Estimates from a network trained on simulations for real and hypothetical materials (not simulated directly):

[ML-HSE06 hybrid DFT] SrFe2(O2)(SO4)2 (No. 70): estimated band gap = 3.40 eV